crystal, space group, case, functional, remark, result
SrC4N2H4Cl2, C2/m, H vacancy, ML-HSE06, further charges may be stable, trap level E_t − E_v (0/+1) 2.72 eV
orthorhombic Na2PtO2(011)/tetragonal Cu2HgGeS4(110), -, -, ML-r2SCAN+rVV10, this method failed a lab check, work of separation 0.63 J m-2